Machine-learning estimates

With ML-r2SCAN, we obtain for Ca₂Ir₄ZnSi₃ (space group P4̄m2) a plasma energy ħω_p of 3.86 eV. With ML-r2SCAN, we obtain for CaLa₂Tl₂ (space group P4/mbm) a plasma energy ħω_p of 2.17 eV.